Within ML-r²SCAN, an isolated Ag impurity in aluminum (Al) is found to have a heat of solution from its element of 0.2 eV.